Estimated by a model fitted to DFT

Q: What does surrogate HSE06 give for a P substitutional on In adjacent to an As substitutional on O in InGaZnO$_{4}$ in P2/m (ordered alloy) (remark: shallow levels aren't counted)?
A: The trap level E$_{t}$ − E$_{v}$ (7+/5+) is 0.39 eV.

Q: What does surrogate HSE06 give for Mn on In's site next to Ta on In's site in bixbyite In2O3 in Ia-3 (remark: shallow levels aren't counted)?
A: The trap level E$_{t}$ − E$_{v}$ (3+/2+) is 0.75 eV.

Task: estimate the surrogate HSE06 result for interstitial N adjacent to interstitial F in wurtzite GaN (remark: shallow levels aren't counted).
Answer: trap level E$_{t}$ − E$_{v}$ (−/2−) 3.03 eV

Q: What does estimated HSE06 give for interstitial O adjacent to a Lu substitutional on Zr in HfZrO$_{4}$ in Pc (ordered alloy) (remark: shallow levels aren't counted)?
A: The trap level E$_{t}$ − E$_{v}$ (+/−) is 1.15 eV.

Q: What does ML-HSE06 give for a S substitutional on O adjacent to a Lu substitutional on Si in low quartz (SiO$_{2}$) (remark: shallow levels aren't counted)?
A: The trap level E$_{t}$ − E$_{v}$ (+/0) is 2.41 eV.

Q: What does surrogate HSE06 give for the N vacancy adjacent to a Hf substitutional on Si in sinoite (Si$_{2}$N$_{2}$O) (remark: shallow levels aren't counted)?
A: The trap level E$_{t}$ − E$_{v}$ (0/−) is 3.42 eV.

Q: What does ML-HSE06 give for a F substitutional on O adjacent to a C substitutional on O in cubic Sc$_{2}$O$_{3}$ (remark: shallow levels aren't counted)?
A: The trap level E$_{t}$ − E$_{v}$ (2+/+) is 2.83 eV.

Q: What does surrogate HSE06 give for a Se substitutional on O adjacent to a Fe substitutional on Hf in ferroelectric orthorhombic HfO$_{2}$ (remark: shallow levels aren't counted)?
A: The trap level E$_{t}$ − E$_{v}$ (4+/2+) is 1.08 eV.

Task: estimate the ML-estimated HSE06 result for Fe on Ga's site next to interstitial Fe in β-Ga2O3 in C2/m (remark: shallow levels aren't counted).
Answer: trap level E$_{t}$ − E$_{v}$ (2+/+) 1.91 eV

Q: What does ML-estimated HSE06 give for interstitial H adjacent to a Br substitutional on O in θ-Al$_{2}$O$_{3}$ in C2/m (remark: shallow levels aren't counted)?
A: The trap level E$_{t}$ − E$_{v}$ (2+/0) is 3.7 eV.

Q: What does ML-estimated HSE06 give for interstitial N adjacent to a Ti substitutional on Al in rhombohedral LaAlO$_{3}$ (remark: shallow levels aren't counted)?
A: The trap level E$_{t}$ − E$_{v}$ (0/−) is 4.27 eV.

Task: estimate the surrogate HSE06 result for interstitial O adjacent to a Si substitutional on Be in wurtzite BeO in P6$_{3}$mc (remark: shallow levels aren't counted).
Answer: trap level E$_{t}$ − E$_{v}$ (2+/0) 3.48 eV

Q: What does estimated HSE06 give for interstitial Cu adjacent to a Zr substitutional on W in 2H-WS$_{2}$ in P6$_{3}$/mmc (remark: shallow levels aren't counted)?
A: The trap level E$_{t}$ − E$_{v}$ (0/−) is 0.07 eV.

Q: What does surrogate HSE06 give for a Be substitutional on Si adjacent to an Au substitutional on C in 4H-SiC (remark: shallow levels aren't counted)?
A: The trap level E$_{t}$ − E$_{v}$ (−/2−) is 2.14 eV.

Task: estimate the estimated HSE06 result for Cl on N's site next to Li on Al's site in wurtzite AlN in P63mc (remark: shallow levels aren't counted).
Answer: trap level E$_{t}$ − E$_{v}$ (+/0) 0.84 eV

Q: What does ML-HSE06 give for interstitial H adjacent to interstitial Cl in zircon-type HfSiO$_{4}$ (remark: shallow levels aren't counted)?
A: The trap level E$_{t}$ − E$_{v}$ (+/0) is 3.09 eV.

Q: What does ML-HSE06 give for interstitial H adjacent to interstitial Cu in cassiterite (SnO$_{2}$) (remark: shallow levels aren't counted)?
A: The trap level E$_{t}$ − E$_{v}$ (2+/0) is 2.78 eV.

Task: estimate the ML-predicted HSE06 result for the Mo vacancy adjacent to a Zr substitutional on Mo in molybdenite (MoS$_{2}$) in P6$_{3}$/mmc (remark: shallow levels aren't counted).
Answer: trap level E$_{t}$ − E$_{v}$ (0/−) 0.02 eV

Task: estimate the ML-HSE06 result for a substitutional Ta dopant adjacent to a substitutional Sb dopant in diamond-cubic Ge in Fd$\bar{3}$m (remark: shallow levels aren't counted).
Answer: trap level E$_{t}$ − E$_{v}$ (2+/0) 0.54 eV

Task: estimate the surrogate HSE06 result for interstitial K next to interstitial Li in C in Fd-3m (remark: shallow levels aren't counted).
Answer: trap level E$_{t}$ − E$_{v}$ (+/0) 3.44 eV

Q: What does ML-estimated HSE06 give for a Si substitutional on Ga adjacent to a Cu substitutional on Ga in zinc-blende GaP (remark: shallow levels aren't counted)?
A: The trap level E$_{t}$ − E$_{v}$ (0/−) is 0.49 eV.

Q: What does surrogate HSE06 give for a Sn substitutional on In adjacent to a K substitutional on In in zinc-blende InP in F$\bar{4}$3m (remark: shallow levels aren't counted)?
A: The trap level E$_{t}$ − E$_{v}$ (0/−) is 0.35 eV.

Q: What does ML-estimated HSE06 give for Al on B's site next to O on N's site in BN in F-43m (remark: shallow levels aren't counted)?
A: The trap level E$_{t}$ − E$_{v}$ (+/−) is 4.87 eV.

Q: What does estimated HSE06 give for C on O's site next to Ca on Y's site in cubic Y2O3 in Ia-3 (remark: shallow levels aren't counted)?
A: The trap level E$_{t}$ − E$_{v}$ (−/2−) is 3.78 eV.

Q: What does ML-estimated HSE06 give for a Ca substitutional on Zr adjacent to a Ba substitutional on Zr in monoclinic ZrO$_{2}$ in P2$_{1}$/c (remark: shallow levels aren't counted)?
A: The trap level E$_{t}$ − E$_{v}$ (2−/4−) is 2.27 eV.

Q: What does ML-HSE06 give for an Y substitutional on Mg adjacent to a N substitutional on O in rock-salt MgO (remark: shallow levels aren't counted)?
A: The trap level E$_{t}$ − E$_{v}$ (2+/+) is 0.5 eV.